These calculated values have been blurred a little, so none is exact

When Ga migration by the interstitial mechanism in Y2O3 (space group Ia-3) (bixbyite, charge +3) is calculated with approximate DFT (r2SCAN), the migration barrier (in all three dimensions) is 1.72 eV. When diffusion of interstitial arsenic in zinc monoselenide (1+ charge state) is calculated with approximate DFT (r2SCAN), the migration barrier (in all three dimensions) is 0.73 eV.